ML estimates for real and hypothetical materials (not simulated directly):

- Sr2GeSb2 in P21/c: ML-HSE06 predicted band gap 0.68 eV
- orthorhombic Bi2 Ga4 O10 in P2_12_12: ML-r²SCAN+rVV10 predicted band gap 0.80 eV
- Ca6TaMn2Al10Ge5 in P4mm: ML-r²SCAN shear modulus 49 GPa
- trigonal As2 S8 Ti3 in P-3m1: ML-r²SCAN+rVV10 plasma frequency 1.49 eV
- tetragonal Ba2 Cu2 Mn2 Si1 Te10 in I-42m: ML-HSE06 predicted band gap 0.00 eV
- amorphous boron magnesium silicon oxide (Mg/(B+Mg+Si) = 0.3, Si/(B+Mg+Si) = 0.1): ML-r²SCAN (remark: a learned potential made the glass) static dielectric constant 5.51
- orthorhombic Ni2 Sn1 in Pnma, (Sn_Ni + Ni_Sn) defect complex, charge: 0: ML-r²SCAN energy to exchange two nearby atoms 2.01 eV
- trigonal Ba2 Dy1 in P3m1: ML-r²SCAN bulk modulus 12.2 GPa